# Properties predicted by machine learning for materials that may not exist (not first-principles results)

We ran ML-r²SCAN on Pt12ZnSc3 (P4/mmm) and found that its estimated band gap in the presence of spin-orbit coupling is 0.00 eV.

We ran ML-r2SCAN shifted to the HSE06 gap on CsPuNbO6 (Imma) and found that its refractive index n_c at 589 nm is 2.35.

When Pd₅AgGa₄ (P4/mmm, No. 123) is calculated with ML-r²SCAN, the elastic constant C66 is 57.4 GPa.

When Ba2Se3S (P-1) is calculated with ML-r2SCAN+rVV10, the maximum phonon frequency is 371 cm^-1.